Approximate values from a learned model for possibly hypothetical materials (not simulated directly):

formula & space group & functional & result \\
\hline
In$_2$Ga$_2$Se$_3$ & No. 166 & ML-rev-vdW-DF2 & density of states at the Fermi level 0.203 per eV per atom \\
AgCu$_2$TaTeSe$_3$ & No. 8 & ML-DFT (r2SCAN) & effective e$_{33}$ along the optimum direction 0.14 C/m2 \\
LaBe3P3 & Pnma & ML-DFT (r2SCAN) & C13 43 GPa \\
CsThSnP$_3$ & No. 29 & ML-DFT (r2SCAN) & shear-wave speed c$_s$ 1.89 km/s \\